Machine-learning estimates, not calculations

ML-estimated r²SCAN+rVV10 predicts that ThNi₂ (10-11) (P6/mmm)/BaNb₇O₉ (001) (P4/mmm) has a work of separation of 1.67 J/m².

ML-estimated r²SCAN+rVV10 gives I4/mmm NbPd3(101) on I4/mmm Bi2O2Te(103) (remark: this method failed a lab check: work of separation) a work of separation of 2.91 J/m².

ML-estimated r²SCAN+rVV10 predicts that Al (111)/fluorite-type CoSi₂ (110) (remark: this method has passed no lab check, and failed one on pairs that react) has a work of separation of 2.58 J/m².

ML-estimated r²SCAN+rVV10 predicts that Pmmn RuB2(110) on Pmmn TaNi3(010) has a work of separation of 4.52 J/m².

ML-estimated r²SCAN+rVV10 gives P63/mmc Hf(10-11) on I-42m Cu2CdSnS4(001) (remark: this method failed a lab check: work of separation) a work of separation of 3.1 J/m².

ML-estimated r²SCAN+rVV10 gives PtSn (10-11) (P6₃/mmc)/NbN (10-12) (P-6m2) a work of separation of 3.74 J/m².

ML-estimated r²SCAN+rVV10 predicts that ThRh₃ (111) (Pm-3m)/HfS₃ (001) (P2₁/m) (remark: this method failed a lab check: work of separation) has a work of separation of 1.77 J/m².

ML-estimated r²SCAN+rVV10 predicts that Pd₄S (110) (P-42₁c)/BiAlO₃ (11-20) (R3c) (remark: this method failed a lab check: work of separation) has a work of separation of 1.83 J/m².